Estimates for ideal, clean interfaces

At the ML-predicted r2SCAN+rVV10 level, the RbNdSe₂(101̄4) (R3̄m)/HfPdSn(100) (F4̄3m) interface shows an interface separation energy of 1.33 J m-2.

At the ML-predicted r2SCAN+rVV10 level, the Au(111) (Fm3̄m)/CaGa₄O₇(110) (C2/c) interface (remark: this method failed a lab check: work of separation) shows an interface separation energy of 1.06 J m-2.

At the ML-predicted r2SCAN+rVV10 level, Pa-3 PdAs2(100) on P63/mmc GaS(0001) (remark: this method failed a lab check: work of separation) shows an interface separation energy of 0.27 J m-2.

According to ML-predicted r2SCAN+rVV10, the TaN(112̄0) (P6̄m2)/V₆C₅(0001) (P3₁12) interface has an interface separation energy of 4.42 J m-2.

According to ML-predicted r2SCAN+rVV10, a Ta(110)/LiTaO₃(112̄0) stack (remark: this method failed a lab check: a work of adhesion's change between two substrates) has a work of interfacial separation per unit area of 2.62 J m-2.

According to ML-predicted r2SCAN+rVV10, the Ni₃S₂(011̄2) (R32)/Ga(001) (Cmce) interface has an interface separation energy of 2.48 J m-2.

At the ML-predicted r2SCAN+rVV10 level, the Ru₇B₃(101̄0) (P6₃mc)/In(101) (I4/mmm) interface shows an interface separation energy of 2.95 J m-2.

At the ML-predicted r2SCAN+rVV10 level, the LaTe(100) (Fm3̄m)/AuSn₄(010) (Ccce) interface shows an interface separation energy of 1.3 J m-2.